Surrogate-model predictions

crystal & case & functional & remark & result \\
\hline
monoclinic ZrO2 & Ba on Zr's site next to F on O's site & ML-HSE06 & shallow levels aren't counted & +2/+1 level relative to the VBM 0.51 eV \\
polar orthorhombic HfO2 & complex of Ag in place of one Hf atom and an In atom occupying a Hf site & estimated HSE06 & shallow levels aren't counted & ε(-2/-3) referenced to the valence band edge 1.88 eV \\
3C-SiC & Cl on the C sublattice next to the Cl-on-Si substitution & surrogate HSE06 & - & binding energy with pair and constituents neutral 3.13 eV \\